Surrogate-model predictions

4H-SiC, O on C's site next to Re on C's site; estimated HSE06; fixed-charge binding energy (q = +3) -0.26 eV
wurtzite AlN, one Mg atom in place of a host Al atom immediately neighbouring a single As atom replacing Al; ML-estimated HSE06 (remark: shallow levels aren't counted); transition level above valence band (+1/-1) 3.64 eV
polar orthorhombic HfO2, mobile interstitial In with charge +1; ML-estimated r2SCAN; hopping barrier for long-range diffusion 1.64 eV
SiO2 (P3221), mobile interstitial Fe, q = 0, α-quartz; ML-estimated HSE06; migration enthalpy 0.25 eV
Si-I, extra, interstitial Cu atom next to a N_i interstitial; surrogate HSE06; binding energy for all-neutral constituents 1.65 eV